Machine-learning estimates, not calculations

Crystal & System & Theory & Complex binding energy for total charge -2 [eV] \\
\hline
monoclinic HfO2 & complex of a La_Hf substitution and a P_Hf substitution & ML-predicted HSE06 & 0.3 \\